| Compound | Symmetry | Case | Theory | Remark | Formation energy with the Fermi level at midgap [eV] |
|---|---|---|---|---|---|
| C6H8BaN6O8 | P-1 | O vacancy, in the growth that favours it most | ML-r2SCAN with HSE06 band edges | further charges may be stable | 1.6 |
| Ga2 In1 Sb3 | #36 | tin dopant on an antimony site (SnSb), in the growth that favours it most | ML-r2SCAN with HSE06 band edges | further charges may be stable | 0.2 |